Q: What does an ML model of the study of a defect (r²SCAN+rVV10, against HSE06's band edges) give for Ag at the Mg position in tetragonal As4BeMgSn2 (space group I-4) (remark: further charges may be stable)?
A: The defect's formation energy in mid-gap, under the growth that favours it is 0.56 eV.

Task: estimate the ML model of the study of a defect (r²SCAN, against HSE06's band edges) result for a H interstitial defect in tetragonal O8SiZr3 (space group I-42m) (remark: further charges may be stable).
Answer: defect's formation energy in mid-gap, under the growth that favours it 1.09 eV